Predictions of a model fitted to DFT for known or invented materials.

When MoRh3Pt2 [P4/mmm] is calculated with ML-DFT (r2SCAN), the longitudinal wave velocity is 5.4 km/s.
When a neutral S monovacancy in tetragonal Li2ZnS2 [P42/nmc, #137] (S-rich) is calculated with ML-r²SCAN+rVV10, the defect formation energy (no ionic relaxation) is 4.5 eV.